Estimated by a model fitted to DFT

ML-HSE06 gives As on interstitial sites [+5] in MgO (rock-salt) a migration barrier of 3.16 eV.
ML-predicted HSE06 predicts that diffusing I interstitials in charge state +1 in rutile SnO2 has a migration barrier of 0.63 eV.
ML-estimated r2SCAN gives Ti_Si + V_Si complex, q = +2 in SiC (4H) an activation energy for migration of 5.6 eV.
ML-r2SCAN gives Fe_Al + V_Al complex carrying total charge -2 in AlN (wurtzite) a migration barrier of 2.48 eV.